Rough figures, taken from calculations and perturbed at random

Calculations on Ga on Si's site next to Ga on Si's site in 4H-SiC [P63mc] with approximate HSE06 yield an E_bind (Ga_{Si} (q = 0) + Ga_{Si} (q = 0) → (Ga_{Si}–Ga_{Si}) (q = 0), energy released on pairing) of -0.05 eV. Calculations on La on Hf's site next to Nb on Hf's site in monoclinic HfO2 [P21/c] with approximate HSE06 yield an E_bind (La_{Hf} (q = -1) + Nb_{Hf} (q = 0) → (La_{Hf}–Nb_{Hf}) (q = -1), energy released on pairing) of -0.08 eV.